Estimates, from a fitted model

The ML-estimated C11 of ErIrPb has a value of 187 GPa.

The material of interest, Ru4Sb12Si, has an ML-estimated elastic constant C11 of 196 GPa.